Estimates from a network trained on simulations for known or invented materials (not first-principles results):

ML-r2SCAN predicts that Ca₃Ni deposited on silica (remark: a learned potential made the glass; this method failed a lab check) has a Φ_m,eff of 3.0 eV.
ML-r2SCAN gives crystalline MoTiN₂ deposited on alumina, with 7 O/nm² at the interface (remark: a learned potential made the glass; this method failed a lab check) a Φ_m,eff of 6.2 eV.
ML-r2SCAN predicts that crystalline VWN2 on amorphous ZrO2 with 2 O/nm² between them (remark: a learned potential made the glass; this method failed a lab check) has a Φ_m,eff of 4.2 eV.
ML-r2SCAN gives Ba₃Ta deposited on hafnium oxide (remark: a learned potential made the glass; this method failed a lab check) a Φ_m,eff of 3.2 eV.
ML-r2SCAN gives crystalline Zr₃TaN₄ deposited on hafnium oxide (remark: a learned potential made the glass; this method failed a lab check) a Φ_m,eff of 4.5 eV.
ML-r2SCAN gives crystalline TaIr deposited on alumina, with 2 O/nm² at the interface (remark: a learned potential made the glass; this method failed a lab check) a Φ_m,eff of 4.5 eV.
ML-r2SCAN gives PtNb deposited on zirconia (remark: a learned potential made the glass; this method failed a lab check) a Φ_m,eff of 4.2 eV.
ML-r2SCAN predicts that Re₃Zr deposited on zirconia, with 4.5 O/nm² at the interface (remark: a learned potential made the glass; this method failed a lab check) has a Φ_m,eff of 4.0 eV.
ML-r2SCAN gives largely disordered LuNb deposited on alumina, with 7 O/nm² at the interface (remark: a learned potential made the glass; this method failed a lab check) a Φ_m,eff of 3.2 eV.
ML-r2SCAN predicts that crystalline HfAlN2 on amorphous HfSiO4 (remark: a learned potential made the glass; this method failed a lab check) has a Φ_m,eff of 3.8 eV.
ML-r2SCAN gives Co3Hf on amorphous HfO2 (remark: a learned potential made the glass; this method failed a lab check) a Φ_m,eff of 3.9 eV.
ML-r2SCAN gives CrRe deposited on zirconia (remark: a learned potential made the glass; this method failed a lab check) a Φ_m,eff of 4.2 eV.
ML-r2SCAN gives crystalline ScZrN₂ deposited on zirconia, with 2 O/nm² at the interface (remark: a learned potential made the glass; this method failed a lab check) a Φ_m,eff of 3.8 eV.
ML-r2SCAN predicts that Ir₃Lu deposited on alumina, with 2 O/nm² at the interface (remark: a learned potential made the glass; this method failed a lab check) has a Φ_m,eff of 4.4 eV.
ML-r2SCAN predicts that PdRu deposited on silica (remark: a learned potential made the glass; this method failed a lab check) has a Φ_m,eff of 4.5 eV.
ML-r2SCAN predicts that crystalline IrTaN₂ deposited on hafnium oxide (remark: a learned potential made the glass; this method failed a lab check) has a Φ_m,eff of 4.6 eV.
ML-r2SCAN predicts that BeHf deposited on alumina (remark: a learned potential made the glass; this method failed a lab check) has a Φ_m,eff of 3.6 eV.
ML-r2SCAN gives crystalline Mo₃AlC₄ deposited on zirconia (remark: a learned potential made the glass; this method failed a lab check) a Φ_m,eff of 3.9 eV.
ML-r2SCAN predicts that largely disordered LuY on amorphous Al2O3 with 4.5 O/nm² between them (remark: a learned potential made the glass; this method failed a lab check) has a Φ_m,eff of 3.2 eV.
ML-r2SCAN predicts that crystalline PtV deposited on hafnium oxide, with 4.5 O/nm² at the interface (remark: a learned potential made the glass; this method failed a lab check) has a Φ_m,eff of 4.7 eV.
ML-r2SCAN predicts that crystalline Ta3HfC4 on amorphous HfO2 with 4.5 O/nm² between them (remark: a learned potential made the glass; this method failed a lab check) has a Φ_m,eff of 3.8 eV.
ML-r2SCAN gives largely disordered LaNb deposited on hafnium oxide (remark: a learned potential made the glass; this method failed a lab check) a Φ_m,eff of 3.3 eV.
ML-r2SCAN gives GaNb deposited on zirconia (remark: a learned potential made the glass; this method failed a lab check) a Φ_m,eff of 4.1 eV.
ML-r2SCAN predicts that crystalline W₃ZrC₄ deposited on hafnium oxide, with 4.5 O/nm² at the interface (remark: a learned potential made the glass; this method failed a lab check) has a Φ_m,eff of 4.1 eV.